Approximate values from a learned model for materials that may not exist:

Sc4Mg2ZnIn [#166] by ML-DFT-r2SCAN → bulk modulus B 64 GPa
BiB2S4 [P4/nnc] by ML-DFT-r2SCAN → bulk modulus B 30 GPa
Y2Ir2Ge3 [C2/m] by ML-DFT-r2SCAN → bulk modulus B 128 GPa
NdMg2Ag [#225] by ML-DFT-r2SCAN → bulk modulus B 52 GPa